Every entry in this file is a machine-learned estimate of what the listed functional would return, not a calculated or measured result. Some random noise has been added.

Q: What is the ML-predicted r2SCAN+rVV10 interfacial work of separation (both surfaces relaxed, impurity retained by the one that binds it more strongly) for W(110) deposited over C impurities at 1.4e15 cm⁻² on B-ended HfB2(0001) (aluminium diboride structure) (remark: this method has passed no lab check, and failed one on pairs that react)? A: 2.67 J/m².
The work of adhesion (energy per area to part the interface into relaxed surfaces, leaving the impurity where the energy is lower) for fluorite-type SrF2(110) covered first with Cl impurities at 1.2e15 cm⁻² and then with Ir(111) (remark: not checked against measurements), according to ML-predicted r2SCAN, is about 0.2 J/m2.
[ML-predicted r2SCAN+rVV10] The relaxed work of separation (cost per unit area of detaching the film, with the impurity on the more favourable face) for W(110) on Si-ended 312 MAX-type Ti3SiC2(0001) with Cr at an areal density of 12.3 nm^-2 trapped beneath the film (remark: this method has passed no lab check, and failed one on pairs that react) is about 5.05 J/m².
As for Rh(001) on X1 oxyorthosilicate-type La2SiO5(-101) with 11.0 atoms/nm² of Cl between them (remark: this method failed a lab check: a work of adhesion's change between two substrates), the relaxed separation work with ML-predicted r2SCAN+rVV10 comes out at about 0.93 J/m².
